Estimated by a model fitted to DFT

Calculations on an Im-3m Fe(111)/Pnma YAlO₃(100) junction with ML-predicted r²SCAN+rVV10 (remark: this method failed a lab check: work of separation) yield a work of separation W_sep of 1.4 J/m².

With ML-predicted r²SCAN+rVV10, we obtain for a Cmcm Pd₃Te₂(010)/P4/mmm FeNi(001) junction a work of separation W_sep of 2.8 J/m².

With ML-predicted r²SCAN+rVV10, we obtain for a Fm-3m HgF₂(110)/Cc Cu₂SiSe₃(010) junction a work of separation W_sep of 1.8 J/m².

With ML-predicted r²SCAN+rVV10, we obtain for Fm-3m Al(111) on P63/mmc BaAgSb(10-10) (remark: this method failed a lab check: work of separation) a work of separation W_sep of 1 J/m².